Neural-network predictions for known or invented materials.

ML-r²SCAN+rVV10 predicts that Cd/Te site exchange in ordered CdTe<sub>0.25</sub>Se<sub>0.75</sub> [P-43m] (charge: 0) has a site-exchange energy for two neighboring atoms of 4.56 eV.
ML-r²SCAN+rVV10 gives Nb/In site exchange in Nb<sub>6</sub>InS<sub>8</sub> [P-3] (charge: 0) a site-exchange energy for two neighboring atoms of 4.09 eV.
ML-r²SCAN gives Co/Ti site exchange in Co<sub>6</sub>TiLa<sub>12</sub> [Cm] (charge: 0) a site-exchange energy for two neighboring atoms of 0.87 eV.
ML-r²SCAN+U gives Ba/Mn site exchange in MnBa<sub>2</sub>O<sub>3</sub> [C2/c] (charge: 0) a site-exchange energy for two neighboring atoms of 3.01 eV.
ML-r²SCAN predicts that Rh/Ge site exchange in Rh<sub>5</sub>Ge<sub>7</sub> [I4mm] (charge: 0) has a site-exchange energy for two neighboring atoms of 2.11 eV.
ML-r²SCAN predicts that Mg/Sb site exchange in Cu<sub>15</sub>Mg<sub>4</sub>Sb [P4/mmm] (charge: 0) has a site-exchange energy for two neighboring atoms of -0.04 eV.
ML-r²SCAN predicts that V and Sn on each other's sites in V5Sn3 [I4/mcm] (charge: 0) has a site-exchange energy for two neighboring atoms of 1.76 eV.
ML-r²SCAN gives Li/Al site exchange in AlLiTe<sub>2</sub> [Pna2<sub>1</sub>] (charge: 0) a site-exchange energy for two neighboring atoms of 1.27 eV.
ML-r²SCAN predicts that Sb/V site exchange in FeVSb [P6<sub>3</sub>/mmc] (charge: 0) has a site-exchange energy for two neighboring atoms of 2.10 eV.
ML-r²SCAN gives Na/Nb site exchange in NbCr<sub>3</sub>Na<sub>2</sub>Se<sub>8</sub> [P2/m] (charge: 0) a site-exchange energy for two neighboring atoms of 1.21 eV.
ML-r²SCAN predicts that Sc and Al on each other's sites in Sc4CuAl [Cm] (charge: 0) has a site-exchange energy for two neighboring atoms of 1.21 eV.
ML-r²SCAN gives Ir and V on each other's sites in V3Ir [Pm-3n] (charge: 0) a site-exchange energy for two neighboring atoms of 1.64 eV.
ML-r²SCAN gives Ge and Zr on each other's sites in ZrTaCu<sub>2</sub>Ge<sub>4</sub> [P4mm] (charge: 0) a site-exchange energy for two neighboring atoms of 2.93 eV.
ML-r²SCAN predicts that Al/Li site exchange in SnAlLiGeP<sub>4</sub> [C2/c] (charge: 0) has a site-exchange energy for two neighboring atoms of 1.03 eV.
ML-r²SCAN+rVV10 predicts that Tl and Li on each other's sites in LiZnTlGeP4 [I-4] (charge: 0) has a site-exchange energy for two neighboring atoms of 0.44 eV.
ML-r²SCAN+rVV10 predicts that As/Al site exchange in ordered AlAs<sub>0.75</sub>P<sub>0.25</sub> [Pm] (charge: 0) has a site-exchange energy for two neighboring atoms of 3.28 eV.
ML-r²SCAN predicts that Be and Cu on each other's sites in Cu7BeGe [Cm] (charge: 0) has a site-exchange energy for two neighboring atoms of -0.12 eV.
ML-r²SCAN+rVV10 predicts that Y/La site exchange in YLaTe<sub>3</sub> [Pnma] (charge: 0) has a site-exchange energy for two neighboring atoms of 0.58 eV.
ML-r²SCAN predicts that B and Sb on each other's sites in B6Sb [R-3m] (charge: 0) has a site-exchange energy for two neighboring atoms of 3.44 eV.
ML-r²SCAN predicts that Mg/B site exchange in Nb<sub>2</sub>MgB<sub>2</sub> [P4/mbm] (charge: 0) has a site-exchange energy for two neighboring atoms of 4.21 eV.
ML-r²SCAN gives Mn/As site exchange in MnAs<sub>4</sub> [C2/c] (charge: 0) a site-exchange energy for two neighboring atoms of 2.28 eV.
ML-r²SCAN predicts that Ni/La site exchange in NiLaO<sub>3</sub> [Pnma] (charge: 0) has a site-exchange energy for two neighboring atoms of 5.21 eV.
ML-r²SCAN predicts that Mg/Rh site exchange in RhMg [Cmcm] (charge: 0) has a site-exchange energy for two neighboring atoms of 1.39 eV.
ML-r²SCAN+rVV10 gives the S–Se antisite pair in Re<sub>2</sub>SeS<sub>3</sub> [P-6m2] (charge: 0) a site-exchange energy for two neighboring atoms of -0.14 eV.